Estimates, from a fitted model

For each compound: ML-estimated electrical resistivity [μΩ cm]; ML-estimated tensile modulus [gigapascals]; ML-estimated characteristic Debye temperature [K]
CeSiPd3 is 90 115 228
K2Al7Au is 25 78 350
SmInPd (Pnma) is 76 77 208
BaTl2Pt is 53 52 150
CePtIn3.41Be0.59 is 42 104 221
Co2PdS4 is 450 128 379
Pr(Zn3Ru)4 is 69 148 325
HfPt2 is 56 195 243
BaSn9Pt2 is 62 73 197
Sr2TaO4 is 60 171 413
KRu2C6 is 52 143 419
NiRh7 is 7.6 330 457
MgN2Sm2 is 67 167 401
LaCrP3 is 150 138 387
AgSb4 is 80 49.6 176
Ir2C (Pbcn) is 48 314 337